tetragonal Ba3Sr2Ca5As10 [I41/amd, tetragonal] was studied in ML-r2SCAN+rVV10 (remark: without LO-TO splitting), where its highest zone-center phonon frequency equals 275 cm-1.

rhombohedral Cd2Hg3Sb10F60 [R-3m, rhombohedral] was studied in ML-PBEsol+U (remark: without LO-TO splitting), where its highest zone-center phonon frequency equals 705 cm-1.

Within ML-r2SCAN, Sr(OH)Br [C2/m] (remark: without LO-TO splitting) is found to have a highest zone-center phonon frequency of 3775 cm-1.

LiInSnF6 [P-31c] was studied in ML-r2SCAN (remark: without LO-TO splitting), where its highest zone-center phonon frequency equals 499 cm-1.

Within ML-r2SCAN+U, trigonal YbCrTeO6 [P-31c, trigonal] (remark: without LO-TO splitting) is found to have a highest zone-center phonon frequency of 727 cm-1.

tetragonal V4Co3P12W4O55 [P4mm, tetragonal] was studied in ML-r2SCAN+U (remark: without LO-TO splitting), where its highest zone-center phonon frequency equals 1284 cm-1.

orthorhombic Ba3SnSeS4 [Cmcm, orthorhombic] was studied in ML-r2SCAN+rVV10 (remark: without LO-TO splitting), where its highest zone-center phonon frequency equals 398 cm-1.

Ba3V2GaGe13Ir2 [Pmmn] was studied in ML-r2SCAN (remark: without LO-TO splitting), where its highest zone-center phonon frequency equals 301 cm-1.

Within ML-r2SCAN+rVV10, monoclinic As2PtO3F8 [P21/c, monoclinic] (remark: without LO-TO splitting) is found to have a highest zone-center phonon frequency of 946 cm-1.

Within ML-r2SCAN+U, monoclinic Mn2BiSbO6 [P21/c, monoclinic] (remark: without LO-TO splitting) is found to have a highest zone-center phonon frequency of 667 cm-1.

tetragonal CdCoCrO4 [P4122, tetragonal] was studied in ML-r2SCAN+U (remark: without LO-TO splitting), where its highest zone-center phonon frequency equals 681 cm-1.

trigonal Sr4ZnGe2N6 [P-3, trigonal] was studied in ML-r2SCAN (remark: without LO-TO splitting), where its highest zone-center phonon frequency equals 745 cm-1.

Within ML-r2SCAN, cubic Sn2Pd21B6 [Fm-3m, cubic] (remark: without LO-TO splitting) is found to have a highest zone-center phonon frequency of 491 cm-1.

Within ML-r2SCAN, monoclinic tungsten dichloride dioxide [Cc, monoclinic] (remark: without LO-TO splitting) is found to have a highest zone-center phonon frequency of 968 cm-1.

Within ML-r2SCAN+U, rhombohedral NiSnF6 [R-3, rhombohedral] (remark: without LO-TO splitting) is found to have a highest zone-center phonon frequency of 611 cm-1.

monoclinic Cs6ZnNi4Se9 [P21, monoclinic] was studied in ML-HSEsol (remark: without LO-TO splitting), where its highest zone-center phonon frequency equals 314 cm-1.

Within ML-r2SCAN, BaCe2CdS5 [I4/mcm] (remark: without LO-TO splitting) is found to have a highest zone-center phonon frequency of 354 cm-1.

Within ML-r2SCAN+U, orthorhombic YScO4 [Cmm2, orthorhombic] (remark: without LO-TO splitting) is found to have a highest zone-center phonon frequency of 885 cm-1.

Within ML-r2SCAN, trigonal La2YSi9N15 [P3m1, trigonal] (remark: without LO-TO splitting) is found to have a highest zone-center phonon frequency of 1118 cm-1.

monoclinic KAu3Hf2O6 [C2/m, monoclinic] was studied in ML-r2SCAN+U (remark: without LO-TO splitting), where its highest zone-center phonon frequency equals 713 cm-1.

tetragonal BaMnAsF [P4/nmm, tetragonal] was studied in ML-r2SCAN (remark: without LO-TO splitting), where its highest zone-center phonon frequency equals 270 cm-1.

Within ML-r2SCAN, orthorhombic RuRh5 [Cmmm, orthorhombic] (remark: without LO-TO splitting) is found to have a highest zone-center phonon frequency of 235 cm-1.

cubic Ni2TiZn [Fm-3m, cubic] was studied in ML-r2SCAN (remark: without LO-TO splitting), where its highest zone-center phonon frequency equals 252 cm-1.

Within ML-r2SCAN, monoclinic Ba2LaLuGa2O8 [P21, monoclinic] (remark: without LO-TO splitting) is found to have a highest zone-center phonon frequency of 751 cm-1.

RaFeF6 [C2/m] was studied in ML-r2SCAN+U (remark: without LO-TO splitting), where its highest zone-center phonon frequency equals 611 cm-1.

Within ML-r2SCAN+rVV10, LiAcS2 [I41/amd] (remark: without LO-TO splitting) is found to have a highest zone-center phonon frequency of 298 cm-1.

Within ML-HSE06, orthorhombic cadmium orthosilicate [Pnma, orthorhombic] (remark: without LO-TO splitting) is found to have a highest zone-center phonon frequency of 975 cm-1.

Li3NbO4 [C2/m] was studied in ML-r2SCAN (remark: without LO-TO splitting), where its highest zone-center phonon frequency equals 778 cm-1.

Within ML-r2SCAN0, rhombohedral Ba2OAtF [R-3m, rhombohedral] (remark: without LO-TO splitting) is found to have a highest zone-center phonon frequency of 367 cm-1.

Within ML-r2SCAN+rVV10, hexagonal Ba2Li3La2SbSe8 [P63mc, hexagonal] (remark: without LO-TO splitting) is found to have a highest zone-center phonon frequency of 348 cm-1.

β-lutetium pyrosilicate was studied in ML-r2SCANh (remark: without LO-TO splitting), where its highest zone-center phonon frequency equals 1113 cm-1.

tetragonal Al2Se2S [P42mc, tetragonal] was studied in ML-r2SCAN (remark: without LO-TO splitting), where its highest zone-center phonon frequency equals 492 cm-1.